{"compound": "a-Al33.9Hf3.1Si1.9O61", "method": "ML-r2SCAN meta-GGA", "remark": "a learned potential made the glass", "static dielectric constant": 9.1}
{"compound": "amorphous Si53Zr47 oxide", "method": "ML-r2SCAN meta-GGA", "remark": "a learned potential made the glass", "static dielectric constant": 9.9}